crystal	method	remark	result
junction between KTaO₃ and KTa₀.₅Sb₀.₅O₃, strained to KTaO₃ (001)	an ML model of a dielectric-dependent hybrid + spin-orbit coupling	this method failed a lab check	band offset CBM(KTa₀.₅Sb₀.₅O₃) − CBM(KTaO₃) 0.89 eV
Pm-3n V3Sb(111) on Pnma CaZrO3(100)	ML-r2SCAN+rVV10 with HSE06 band edges	this method failed a lab check	φBn 1.13 eV